Machine-learning estimates for materials that may not exist (not first-principles results):

crystal, symmetry, case, theory, isotopically pure lattice thermal conductivity [W/(m K)]
molybdenum osmium aluminum oxide (Mo2OsAlO6), R3, T = 300 K, ML-r2SCAN+U, 18.7